These calculated values have been blurred a little, so none is exact

compound  symmetry  system  theory  remark  result
bixbyite In2O3  -  nearest-neighbour configuration of substitutional Zn on the In site and a single Zn atom replacing In  approximate HSE06  the host may rearrange around Zn_In–Zn_In(+2); the host may rearrange around Zn_In–Zn_In(+1)  transition level below conduction band (+2/+1) 2.58 eV
cubic BN  -  complex of a vacancy on the N sublattice and the C-on-B substitution at nearest-neighbour separation  approximate HSE06  C_B–v_N can rearrange into a lower defect; at or just beyond a band edge in HSE06  +3/+2 level below the conduction band minimum 5.14 eV
cubic Y2O3  Ia-3  Ge_Y substitutional defect directly beside the Si-on-Y substitution  approximate HSE06  -  transition level below conduction band (0/-2) 0.74 eV
zinc-blende GaP  -  Cd on Ga's site next to a vacancy of P  approximate HSE06  -  depth of the +2/0 level below the CBM 2.05 eV
baddeleyite (ZrO2)  -  vacancy on the Zr sublattice in the first coordination shell of the H interstitial  approximate HSE06  the host may rearrange around v_Zr–H_i(-5); v_Zr–H_i(-5) may not be converged; at or just beyond a band edge in HSE06  energy of the -3/-5 transition below the conduction band bottom -0.35 eV
α-Al2O3  -  Mg_Al-Si_Al complex  approximate HSE06  -  0/-2 transition level relative to the CBM (downward) 0.93 eV
2H-MoS2  -  P at a site normally held by S with the Cl_S substitutional defect as its nearest neighbour  approximate HSE06  -  transition level below conduction band (0/-1) 0.28 eV